Machine-learning estimates, not calculations

We ran ML-HSE06 on an extra, interstitial Cr atom paired with an extra, interstitial Li atom in m-HfO2 and found that its neutral binding energy is 1.11 eV. When B on Si's site next to In on Si's site in zinc-blende SiC is calculated with estimated HSE06, the association energy for B_Si(-1) + In_Si(-1) → B_Si–In_Si(-2) is -0.31 eV.